# A fitted model's guesses for materials that may not exist (not simulated directly)

ML-r2SCAN+rVV10 run on triclinic palladium niobium sulfide (PdNb₉S₂₀) [P1̄, No. 2] finished: bulk elastic modulus = 44.0 GPa
ML-HSE06 + spin-orbit coupling run on GaSb/In0.8125Al0.1875P on InAs(001) (remark: this method failed a lab check) finished: conduction band discontinuity ΔEc (positive if higher in In₀.₈₁₂₅Al₀.₁₈₇₅P) = -0.27 eV
ML-r2SCAN with HSE06 band edges run on orthorhombic Ge₂Sb₂S₇ [Fdd2, No. 43], point defect Sb_S (remark: further charges may be stable) finished: (+/0) CTL above the VBM = 1.10 eV
ML-r2SCAN, quasi-harmonic to first order run on monoclinic Cr₂BaRbSe₂O₁₂ [C2/c, No. 15] finished: mean linear thermal expansion coefficient at 300 K from r2SCAN = 11.4 ×10⁻⁶ K⁻¹
ML-r²SCAN run on glassy Al₂O₃/Y₂O₃-doped SiO₂ (14.1 mol% Al₂O₃ and 3.5 mol% Y₂O₃) (remark: a learned potential made the glass) finished: predicted band gap including tail states = 4.77 eV
ML-r²SCAN run on orthorhombic intermetallic Ti₆TaIr₅ [Immm, No. 71] finished: ΔEf = -0.85 eV/atom
ML-r²SCAN run on crystalline HfAlN2 on amorphous Al2O3 (remark: a learned potential made the glass) finished: work of separation with slabs frozen at the interface geometry = 2.59 J/m^2
ML-r2SCAN+rVV10 with HSE06 band edges run on Fm-3m TbN(100) on Fm-3m BaTe(100) (remark: 4f levels left out) finished: valence band discontinuity ΔEv (positive if higher in TbN) = 0.65 eV